# Neural-network predictions for known or invented materials (not calculations)

| formula | method | remark | elastic modulus [GPa] |
|---|---|---|---|
| amorphous InGaZnSiOx (In:Ga:Zn:Si = 72:12:12:4) | ML-r2SCAN+rVV10 | a learned potential made the glass | 106 |
| amorphous Ge30Sb14Te50Se6 | ML-r2SCAN+rVV10 | a learned potential made the glass | 24.0 |
| amorphous ZnSiOx (Zn:Si = 84:16) | ML-r2SCAN+rVV10 | a learned potential made the glass | 85 |
| amorphous ZrSiLaOx (Zr:Si:La = 59:35:6) | ML-r2SCAN+rVV10 | a learned potential made the glass | 103 |